# Approximate values from a learned model

| compound | theory | remark | work per unit area to separate the interface into two free surfaces [J/m²] |
|---|---|---|---|
| P4/mmm FePt(001) on P63/mmc WSe2(0001) | ML-r2SCAN+rVV10 | this method failed a lab check | 1.1 |